Machine-learning estimates, not calculations

* 4H-SiC, vanadium-on-Si substitution complexed with a Zr-on-C substitution: estimated HSE06 (remark: shallow levels aren't counted) E(+2/+3) - E_VBM 0.3 eV
* α-quartz SiO2, Cu(i) in the 0 charge state: ML-HSE06 kinetic barrier to long-range diffusion 0.13 eV
* anatase TiO2 (I41/amd), substitutional Ca on the Ti sublattice next to K in place of one Ti atom: surrogate HSE06 binding energy for all-neutral constituents 0.92 eV
* corundum (Al2O3), Ta occupying one Al site with the Lu-on-Al substitution as its nearest neighbour: ML-HSE06 (remark: shallow levels aren't counted) ε(0/-1) − E_V 7.15 eV
* o-HfO2 (Pca21), Cu occupying one Hf site immediately neighbouring an interstitial H atom: ML-predicted HSE06 binding energy of the 0 complex 1.03 eV
* In2O3 (Ia-3), Ge(i) in the 0 charge state, bixbyite: ML-estimated r2SCAN diffusion barrier 1.09 eV
* wurtzite GaN (#186), defect pair of the vanadium interstitial and a carbon-for-nitrogen substitution: surrogate hybrid DFT (HSE06) pairing energy for (C_{N}-vanadium_{i})^0 from C_{N}^-1 + vanadium_{i}^+1 (positive means attraction) 1.07 eV
* C (Fd-3m), V_C-F_i complex: estimated HSE06 binding energy (positive if they attract) (v_C(-2) + F_i(-1) → v_C–F_i(-3)) 2.73 eV
* α-CaF2, Be-on-Ca substitution with Se occupying one F site as its nearest neighbour: estimated HSE06 binding energy evaluated at the conduction band's bottom 0.53 eV
* MoS2, H on interstitial sites in charge state -1, bulk 2H: surrogate HSE06 activation energy for migration 0.74 eV
* SiGe, ordered as zinc blende (the real alloy is random), substitutional Zn on the Si site in the first coordination shell of one Ag atom in place of a host Si atom: ML-HSE06 (remark: shallow levels aren't counted) E(0/-1) − E_VBM 0.14 eV
* rutile SnO2 (P42/mnm), Fe_Sn-H_i complex: ML-estimated HSE06 fixed-charge binding energy (q = +1) 0.23 eV
* GaAs (F-43m), diffusing F interstitials with charge +1, zinc-blende: ML-HSE06 rate-limiting migration barrier 1.72 eV
* monoclinic ZrO2, W_Zr-Co_i complex: ML-estimated HSE06 (remark: shallow levels aren't counted) transition level for +4/+3 relative to the VBM 2.14 eV
* orthorhombic Si2N2O, O on N's site next to interstitial Cr: surrogate HSE06 (remark: shallow levels aren't counted) charge transition level (+1/0) below the conduction band minimum 2.67 eV
* InGaZnO4 (P2/m), 1NN complex of As occupying one O site with one P atom in place of a host Ga atom, an ordered alloy: estimated HSE06 (remark: shallow levels aren't counted) ε(+5/+3) referenced to the valence band edge 0.69 eV
* rhombohedral LaAlO3 (R-3c), Sc replacing a La atom beside La in place of one Al atom: surrogate HSE06 binding energy of the pair in charge state +3 0.66 eV
* hexagonal La2O3, Co_i defect next to the Ge_La substitutional defect: ML-estimated HSE06 (remark: shallow levels aren't counted) location of ε(+2/0) above the valence band edge 3.23 eV
* monoclinic Ga2O3, Cu interstitial paired with a single Na atom replacing Ga at nearest-neighbour distance: ML-predicted HSE06 (remark: shallow levels aren't counted) transition level for +2/+1 relative to the VBM 0.28 eV
* cubic Y2O3 (Ia-3), Mn_Y-Si_Y pair: ML-estimated HSE06 charge-conserving binding energy for Mn_Y(-1) + Si_Y(-1) → Mn_Y–Si_Y(-2) 0.27 eV
* rutile GeO2, complex of a F_O substitution and Zr at a Ge site: ML-HSE06 binding energy (positive if they attract) (F_O(+1) + Zr_Ge(0) → F_O–Zr_Ge(+1)) 0.17 eV
* cubic BAs (F-43m), single C interstitial with a single N atom replacing As as its nearest neighbour: ML-HSE06 (remark: shallow levels aren't counted) +2/+1 ionization level above the VBM 0.21 eV
* Hf0.5Zr0.5O2 in hafnia's polar orthorhombic form, with Hf and Zr in alternate (001) planes, first-neighbour pair formed by a single Zr vacancy and a single Sr atom replacing Hf: ML-predicted HSE06 energy released by the reaction Sr_Hf(-2) + v_Zr(-4) → Sr_Hf–v_Zr(-6) -0.68 eV
* SnO (P4/nmm), interstitial Cr atom with charge 0, tetragonal: ML-HSE06 migration enthalpy 0.92 eV